| Crystal | Symmetry | System | Functional | Result |
|---|---|---|---|---|
| AsO₃Sc | Pnma, #62 | at a temperature of 300 K | ML-r²SCAN | isotopically pure lattice thermal conductivity 6.9 W/(m K) |
| MnAl28W3 | P-3m1 | (0001) surface | ML-r²SCAN | adsorption energy of CO by r2SCAN -1.30 eV |